# Estimates from a network trained on simulations for possibly hypothetical materials (not first-principles results)

Q: What does ML-r²SCAN give for NdBi3O4Cl4 (Pmm2)?
A: The mean electron effective mass is 0.40 m_e.